Q: What does ML-HSE give for Mo on Zr's site in SrZrO3 (Pm-3m) (remark: further charges may be stable)?
A: The trap level Et − Ev (+/0) is 3.07 eV.

Q: What does ML-HSE give for a vacant Se site (Va_Se) in Ba1 F1 Ga1 Se4 Sr2 (I4/mcm) (remark: further charges may be stable)?
A: The trap level Et − Ev (+/0) is 1.49 eV.

Q: What does ML-r2SCAN with HSE06 band edges give for a substitutional dysprosium impurity at the silver site in silver rhodium oxide AgRhO2 (R-3m, #166) (remark: further charges may be stable; 4f levels left out)?
A: The trap level Et − Ev (+/0) is 1.91 eV.

Task: estimate the ML-HSE result for a C substitutional on O (C_O) in PrPO₄ (praseodymium(III) phosphate) (P3₁21) (remark: further charges may be stable; 4f levels left out).
Answer: trap level Et − Ev (+/0) 3.13 eV